{"formula": "C7H7NS4W", "sg": "P-1", "xc": "ML-r2SCAN+rVV10 shifted to the HSE06 gap", "refractive index at 589 nm": 2.4}
{"formula": "C11H7Co2N3O7", "sg": "P-1", "xc": "ML-r2SCAN+rVV10 shifted to the HSE06 gap", "refractive index at 589 nm": 1.8}
{"formula": "LiBa2Mg2Ga5N8", "sg": "Pm", "xc": "ML-r2SCAN shifted to the HSE06 gap", "refractive index at 589 nm": 2.4}
{"formula": "Y6ScFeC4O4", "sg": "I222", "xc": "ML-r2SCAN shifted to the HSE06 gap", "refractive index at 589 nm": 3.0}
{"formula": "Gd2CdHfO6", "sg": "P21/c", "xc": "ML-r2SCAN shifted to the HSE06 gap", "refractive index at 589 nm": 2.1}
{"formula": "Rb4Sr3Tl2F12", "sg": "I4/mcm", "xc": "ML-r2SCAN shifted to the HSE06 gap", "refractive index at 589 nm": 1.6}
{"formula": "AuAlSe2", "sg": "C2/c", "xc": "ML-r2SCAN+rVV10 shifted to the HSE06 gap", "refractive index at 589 nm": 2.8}
{"formula": "Na4MgSe2S6", "sg": "C2", "xc": "ML-r2SCAN shifted to the HSE06 gap", "refractive index at 589 nm": 2.5}
{"formula": "CdTeO3", "sg": "C2", "xc": "ML-r2SCAN shifted to the HSE06 gap", "refractive index at 589 nm": 2.0}
{"formula": "AuScSnS3", "sg": "Cmcm", "xc": "ML-r2SCAN shifted to the HSE06 gap", "refractive index at 589 nm": 4.1}
{"formula": "RbBa2(N3)5", "sg": "P2/c", "xc": "ML-r2SCAN shifted to the HSE06 gap", "refractive index at 589 nm": 1.9}
{"formula": "NbCd2As2IO9", "sg": "Cc", "xc": "ML-r2SCAN shifted to the HSE06 gap", "refractive index at 589 nm": 2.1}
{"formula": "Cu2Fe3Sb(AsS4)6", "sg": "P1", "xc": "ML-r2SCAN+U shifted to the HSE06 gap", "refractive index at 589 nm": 2.8}
{"formula": "Zn5V3O12F", "sg": "P63/m", "xc": "ML-r2SCAN shifted to the HSE06 gap", "refractive index at 589 nm": 2.1}
{"formula": "Ho2V3Bi2PO16", "sg": "Pmn21", "xc": "ML-r2SCAN shifted to the HSE06 gap+SOC", "refractive index at 589 nm": 2.2}
{"formula": "Sr2Bi2SmAg3O8", "sg": "P4/mmm", "xc": "ML-r2SCAN shifted to the HSE06 gap", "refractive index at 589 nm": 2.6}
{"formula": "PdPtTeO6", "sg": "P-31c", "xc": "ML-r2SCAN shifted to the HSE06 gap", "refractive index at 589 nm": 2.7}
{"formula": "SrMnWO6", "sg": "P21/c", "xc": "ML-r2SCAN+U shifted to the HSE06 gap", "refractive index at 589 nm": 2.2}
{"formula": "Mg3BeTe4", "sg": "P-43m", "xc": "ML-r2SCAN shifted to the HSE06 gap", "refractive index at 589 nm": 2.5}
{"formula": "Dy3AuIn3O8", "sg": "P-1", "xc": "ML-r2SCAN shifted to the HSE06 gap", "refractive index at 589 nm": 2.5}
{"formula": "Rb2WCl6", "sg": "P3m1", "xc": "ML-r2SCAN+U+rVV10 shifted to the HSE06 gap", "refractive index at 589 nm": 2.0}
{"formula": "NbAsO4", "sg": "I41md", "xc": "ML-r2SCAN shifted to the HSE06 gap", "refractive index at 589 nm": 2.4}
{"formula": "LiAcSbH", "sg": "P4/nmm", "xc": "ML-r2SCAN shifted to the HSE06 gap", "refractive index at 589 nm": 4.2}
{"formula": "Na6Ca5RuF19", "sg": "I4/mmm", "xc": "ML-r2SCAN shifted to the HSE06 gap", "refractive index at 589 nm": 1.5}
{"formula": "Cs2KInCl6", "sg": "Fm-3m", "xc": "ML-r2SCAN+rVV10 shifted to the HSE06 gap", "refractive index at 589 nm": 1.7}
{"formula": "CaSr2VO5", "sg": "I4/mcm", "xc": "ML-r2SCAN+U shifted to the HSE06 gap", "refractive index at 589 nm": 2.0}
{"formula": "KTl(SeO4)2", "sg": "P-3", "xc": "ML-r2SCAN shifted to the HSE06 gap", "refractive index at 589 nm": 1.8}
{"formula": "Cs2LiCr3F12", "sg": "R-3m", "xc": "ML-r2SCAN+U shifted to the HSE06 gap", "refractive index at 589 nm": 1.5}
{"formula": "Rb2ZnFeF6", "sg": "Fm-3m", "xc": "ML-r2SCAN+U shifted to the HSE06 gap", "refractive index at 589 nm": 1.6}
{"formula": "ZnScCrS4", "sg": "Imma", "xc": "ML-r2SCAN shifted to the HSE06 gap", "refractive index at 589 nm": 2.9}
{"formula": "K3GaCd2O6", "sg": "C2/m", "xc": "ML-r2SCAN shifted to the HSE06 gap", "refractive index at 589 nm": 2.1}
{"formula": "ZnNF5", "sg": "P-1", "xc": "ML-r2SCAN shifted to the HSE06 gap", "refractive index at 589 nm": 1.5}